Crystal  Theory  Remark  Effective work function [eV]
amorphous hafnium oxide covered by largely disordered CrZr, with 7 O/nm² at the interface  ML-DFT (r2SCAN)  a learned potential made the glass; this method failed a lab check  3.6
amorphous zirconia covered by AlW  ML-DFT (r2SCAN)  a learned potential made the glass; this method failed a lab check  3.7
amorphous alumina covered by crystalline Nb₃Ta  ML-DFT (r2SCAN)  a learned potential made the glass; this method failed a lab check  4.0
amorphous zirconia covered by Ru₃Hf, with 4.5 O/nm² at the interface  ML-DFT (r2SCAN)  a learned potential made the glass; this method failed a lab check  4.3
amorphous zirconia covered by largely disordered LuY  ML-DFT (r2SCAN)  a learned potential made the glass; this method failed a lab check  3.5
amorphous zirconia covered by largely disordered Al₃Cu, with 7 O/nm² at the interface  ML-DFT (r2SCAN)  a learned potential made the glass; this method failed a lab check  3.5
amorphous zirconia covered by AgRu  ML-DFT (r2SCAN)  a learned potential made the glass; this method failed a lab check  4.1
GaPd on amorphous Al2O3  ML-DFT (r2SCAN)  a learned potential made the glass; this method failed a lab check  4.2
Hf3Ni on amorphous HfO2  ML-DFT (r2SCAN)  a learned potential made the glass; this method failed a lab check  3.5
amorphous zirconia covered by largely disordered MnZr  ML-DFT (r2SCAN)  a learned potential made the glass; this method failed a lab check  3.6
amorphous hafnium oxide covered by crystalline WZrC₂  ML-DFT (r2SCAN)  a learned potential made the glass; this method failed a lab check  4.0
Re3Rh on amorphous ZrO2  ML-DFT (r2SCAN)  a learned potential made the glass; this method failed a lab check  4.4
amorphous hafnium silicate covered by Hf₃Co  ML-DFT (r2SCAN)  a learned potential made the glass; this method failed a lab check  3.9
amorphous hafnium oxide covered by crystalline Nb₃ScN₄  ML-DFT (r2SCAN)  a learned potential made the glass; this method failed a lab check  3.6
amorphous hafnium silicate covered by Pt₃Ta  ML-DFT (r2SCAN)  a learned potential made the glass; this method failed a lab check  4.9
crystalline TiCrN2 on amorphous ZrO2 with 4.5 O/nm² between them  ML-DFT (r2SCAN)  a learned potential made the glass; this method failed a lab check  4.9